Output of a DFT surrogate.

Task: estimate the ML-r²SCAN+rVV10 result for monoclinic Ag$_3$BrCl$_2$ in Cc.
Answer: effective mass of electrons 0.30 m0

Q: What does ML-DFT-r2SCAN give for Ba3Nb2O8 in R-3m?
A: The effective mass of electrons is 0.62 m0.

Task: estimate the ML-DFT-r2SCAN result for Y2SeSO8F2 in P-4.
Answer: effective mass of electrons 1.38 m0

Task: estimate the ML-DFT-r2SCAN result for rhombohedral HfO$_{12}$V$_4$ in R$\bar{3}$.
Answer: effective mass of electrons 1.97 m0

Q: What does ML-DFT-r2SCAN give for orthorhombic Au$_2$GeSe$_4$Sr in I222?
A: The effective mass of electrons is 0.42 m0.

Q: What does ML-r²SCAN+U give for BiCrTaO6 in P21?
A: The effective mass of electrons is 1.84 m0.

Q: What does ML-r²SCAN+rVV10 give for orthorhombic CuNaNpTe$_3$ in Cmcm?
A: The effective mass of electrons is 3.4 m0.

Task: estimate the ML-r²SCAN+rVV10 result for trigonal Cs$_2$GdS$_4$Sc in P$\bar{3}$m1.
Answer: effective mass of electrons 0.62 m0